crystal & space group & functional & valence band maximum below the vacuum level [eV] \\
\hline
Ag4HfF8(111) slab & Pnma, orthorhombic & ML-r2SCAN meta-GGA & 6.46 \\